Rb2Gd3HgCl13 (I4/mmm) by ML-HSE06 -> Δn 0.020
potassium chloride (P63/mmc) by ML-r2SCAN, of the electrons alone, at long wavelengths -> Δn 0.003
Sb2O2(SO3) (P1) by ML-HSE06 -> Δn 0.169
MgHgBe2S4 (I-42m) by ML-HSE06 -> Δn 0.062
gadolinium orthogallate (Pnma) by ML-HSE06, on the structure from r2SCAN, of the electrons alone, at long wavelengths -> Δn 0.032
CdS2 (Pa-3) by ML-HSE06 -> Δn 0.002
Pr2Gd3Sc9SeS2O18 (C2/m) by ML-r2SCAN -> Δn 0.110
Ca4Mg2Cd3Mo3N12 (I-42m) by ML-r2SCAN -> Δn 0.129
Ca2MgGe2O7 (P-421m) by ML-r2SCAN+U and HSE06 -> Δn 0.022
BiEr3S6 (P21/m) by ML-r2SCAN -> Δn 0.093
MgCl2 (R-3m) by ML-r2SCAN+U+rVV10 and HSE06 -> Δn 0.093
CoZnV2O7 (C2) by ML-r2SCAN and HSE06 -> Δn 0.104